A fitted model's guesses for real and hypothetical materials (not first-principles results).

ML-r2SCAN+U and HSE06 run on Cs3AlF6 (R-3c) finished: static dielectric constant = 7